These calculated values have been blurred a little, so none is exact

Substitutional Fe on the Ga sublattice in β-Ga2O3 was studied in approximate HSE06, where its transition level above valence band (0/-1) equals 3.79 eV.
A nearest-neighbor pair of an extra, interstitial O atom and Nb substituting for Hf in monoclinic HfO2 was studied in approximate HSE06, where its binding energy for E_F pinned at mid-gap equals 1.03 eV.
The nearest-neighbour pair of interstitial N and As substituting for N in wurtzite GaN (P63mc) was studied in approximate HSE06 (remark: As_N–N_i(-1) is lower with its parts further apart), where its transition level above valence band (0/-1) equals 2.56 eV.
Within approximate HSE06, the 1NN complex of Sc at a site normally held by Si with H at an interstitial site in 4H-SiC (P63mc) is found to have a binding energy for Sc_Si(-1) + H_i(-1) → Sc_Si–H_i(-2) of 0.16 eV.
La on Zr's site next to Y on Zr's site in monoclinic ZrO2 (P21/c) was studied in approximate HSE06 (remark: the host may rearrange around La_Zr–Y_Zr(+1)), where its transition level above valence band (+1/0) equals 0.59 eV.